Surrogate-model predictions for materials that may not exist (not calculations).

| Compound | Theory | Result |
|---|---|---|
| RuGa2(111) with a BaZrO3(110) overlayer | ML-r2SCAN+rVV10 with HSE06 band edges | valence band offset of BaZrO3 with respect to RuGa2 -3.97 eV |
| tetragonal ZrO2(101) with a NaI(100) overlayer, fit 2 | ML-r2SCAN+rVV10 with HSE06 band edges | valence band offset of NaI with respect to ZrO2 1.99 eV |